# Neural-network predictions for materials that may not exist (not calculations)

When cubic Pr3Au3Bi4 (space group I-43d) is calculated with ML-r²SCAN+rVV10, the shear modulus is 39.9 GPa.
We ran ML-DFT (r2SCAN) on SnS5C (space group Cm) and found that its shear modulus is 6.3 GPa.
We ran ML-DFT (r2SCAN) on triclinic La3Y3InN7 (space group P1) and found that its shear modulus is 68 GPa.
We ran ML-DFT (r2SCAN) on monoclinic ThZr5PaC5N3 (space group P21/m) and found that its shear modulus is 129 GPa.
When tetragonal Nb8Si3Zn (space group P4/mmm) is calculated with ML-DFT (r2SCAN), the shear modulus is 83 GPa.
We ran ML-r²SCAN+U on monoclinic RbNiMn2O4 (space group C2/m) and found that its shear modulus is 52 GPa.
When orthorhombic Sc3Fe3Al (space group Cmcm) is calculated with ML-DFT (r2SCAN), the shear modulus is 44.2 GPa.
We ran ML-r²SCAN+D4 on monoclinic Ba2YAlO5 (space group P21/m) and found that its shear modulus is 49 GPa.
We ran ML-DFT (r2SCAN) on orthorhombic YAg2 (space group Imma) and found that its shear modulus is 19.8 GPa.
When monoclinic Fr2Ga2As2O7 (space group P21) is calculated with ML-DFT (r2SCAN), the shear modulus is 15.0 GPa.
When trigonal Ca2Zr2SiSbC2 (space group P-3m1) is calculated with ML-DFT (r2SCAN), the shear modulus is 56 GPa.
When orthorhombic Li8NiPdO8 (space group Pmn21) is calculated with ML-DFT (r2SCAN), the shear modulus is 45.5 GPa.